Values estimated by a neural network for real and hypothetical materials (not simulated directly):

Rb2SnCl6 (space group Fm-3m), (331) surface, from the bulk band edges | ML-r2SCAN+rVV10 | VBM depth below vacuum 7.62 eV